monoclinic ordered Rb0.5Li1.5S in #12
functional: ML-r2SCAN meta-GGA
Eb (electron polaron): 84 meV

hexagonal HfNb2S in #187, v(Nb)^{0} defect, niobium chemical potential at its upper limit
functional: ML-r2SCAN meta-GGA
change in total magnetization: 0.0 Bohr magnetons